Rough figures, taken from calculations and perturbed at random

formula & case & theory & binding energy of the -2 complex [eV] \\
\hline
polar orthorhombic HfO2 & one Mg atom in place of a host Hf atom and a single O vacancy side by side & approximate HSE06 & 0.28 \\